Estimates for ideal, clean interfaces

With ML-estimated r2SCAN+rVV10, we obtain for P63/mmc Hf(0001)/P63/mmc Co(10-10) a work of separation of 4.71 J/m^2.

With ML-estimated r2SCAN+rVV10, we obtain for Fm-3m Ag(100)/Pm-3m LaCd(111) a work of separation of 1.91 J/m^2.

Calculations on Pm-3m Cu3Au(110) on Cmc21 Si2N2O(100) with ML-estimated r2SCAN+rVV10 (remark: this method failed a lab check: work of separation) yield a work of separation of 2.24 J/m^2.

Calculations on Pm-3m SrTiO3(100)/Fm-3m MgSe(100) with ML-estimated r2SCAN+rVV10 yield a work of separation of 1.24 J/m^2.

With ML-estimated r2SCAN+rVV10, we obtain for Re(0001) bonded to BN(110) (zinc blende structure) (remark: this method failed its lab check) a work of separation of 2.41 J/m^2.

Calculations on Im-3m W(110)/P63/mmc MoS2(0001) with ML-estimated r2SCAN+rVV10 (remark: this method failed a lab check: work of separation) yield a work of separation of 1.45 J/m^2.

With ML-estimated r2SCAN+rVV10, we obtain for P42/n Nb3Si(110) on Fm-3m ScB12(110) a work of separation of 5.57 J/m^2.

With ML-estimated r2SCAN+rVV10, we obtain for AgMg(110) bonded to YF3(111) (β-YF3 type) (remark: this method failed a lab check: a work of adhesion's change between two substrates) a work of separation of 0.73 J/m^2.

Calculations on Pnma SrY2O4(001)/Fm-3m RbBr(110) with ML-estimated r2SCAN+rVV10 yield a work of separation of 0.45 J/m^2.

With ML-estimated r2SCAN+rVV10, we obtain for Be(0001) on PbF2(111) (fluorite structure) (remark: this method failed a lab check: a work of adhesion's change between two substrates) a work of separation of 0.82 J/m^2.

Calculations on Fm-3m Co2MnGa(111)/R-3m MoB2(10-11) with ML-estimated r2SCAN+rVV10 yield a work of separation of 5.1 J/m^2.

With ML-estimated r2SCAN+rVV10, we obtain for Fm-3m VN(100)/Cmcm NiB(111) a work of separation of 1.72 J/m^2.

With ML-estimated r2SCAN+rVV10, we obtain for Pm-3m Ti3InN(111)/Pm-3m BaZrO3(100) (remark: this method failed a lab check: work of separation) a work of separation of 1.91 J/m^2.

Calculations on P4/nmm ZrSiS(001) on Fm-3m Fe3Si(100) with ML-estimated r2SCAN+rVV10 yield a work of separation of 2 J/m^2.

Calculations on Pm-3n Nb3Sn(110)/Fd-3m Ca2Ta2O7(110) with ML-estimated r2SCAN+rVV10 (remark: this method failed a lab check: work of separation) yield a work of separation of 1.38 J/m^2.

Calculations on I4/mcm Hf2Si(211)/Fm-3m Rh(111) with ML-estimated r2SCAN+rVV10 yield a work of separation of 5.22 J/m^2.

With ML-estimated r2SCAN+rVV10, we obtain for I4/mmm Hf3Te2(001)/Fd-3m Ge(100) (remark: this method failed a lab check: work of separation) a work of separation of 0.4 J/m^2.

Calculations on F-43m ScPdSb(100)/Pm-3m CsBr(110) with ML-estimated r2SCAN+rVV10 yield a work of separation of 0.56 J/m^2.

Calculations on CuPd(110) bonded to Ta-ended TaN(0001) (tungsten carbide structure) with ML-estimated r2SCAN+rVV10 (remark: this method has passed no lab check, and failed one on pairs that react) yield a work of separation of 5 J/m^2.

Calculations on Pbam Y4C5(010)/I41/amd HfSiO4(101) with ML-estimated r2SCAN+rVV10 (remark: this method failed a lab check: work of separation) yield a work of separation of 2.02 J/m^2.

Calculations on Fm-3m YH2(110) on Pm-3m PrHg(110) with ML-estimated r2SCAN+rVV10 yield a work of separation of 1.81 J/m^2.

With ML-estimated r2SCAN+rVV10, we obtain for Pt3Sn(111) bonded to CaTiO3(001) (orthorhombic perovskite type) (remark: this method failed a lab check: a work of adhesion's change between two substrates) a work of separation of 0.95 J/m^2.

Calculations on Pnma Ru4Si3(001) on P6/mmm Li3N(10-10) with ML-estimated r2SCAN+rVV10 (remark: this method failed a lab check: work of separation) yield a work of separation of 1.69 J/m^2.

With ML-estimated r2SCAN+rVV10, we obtain for Fm-3m NdSb(100)/Cmcm VB(010) a work of separation of 2.43 J/m^2.